1. Sr$_3$Rh$_4$Ge$_4$ in I$\bar{4}$3m: ML-r2SCAN g(E$_F$) 0.403 per eV per atom
2. ZrMn2Al3Ir in P4/nmm: ML-r2SCAN g(E$_F$) 0.461 per eV per atom
3. CuAsSe$_3$ in P2$_1$/m: ML-r²SCAN+rVV10 g(E$_F$) 0.417 per eV per atom
4. ScAu$_2$Al in P4mm: ML-r2SCAN g(E$_F$) 0.416 per eV per atom
5. Y$_3$RuNi$_2$ in P$\bar{3}$m1: ML-r2SCAN g(E$_F$) 0.527 per eV per atom
6. Ba12Rb3O4 in Im-3: ML-r²SCAN+rVV10 g(E$_F$) 0.609 per eV per atom
7. Sr$_{12}$Mg$_3$Co$_{17}$Pd$_6$ in Pmm2: ML-r2SCAN g(E$_F$) 0.422 per eV per atom
8. Ag3Bi3SnSe8 in R-3m: ML-r²SCAN+rVV10 g(E$_F$) 0.0315 per eV per atom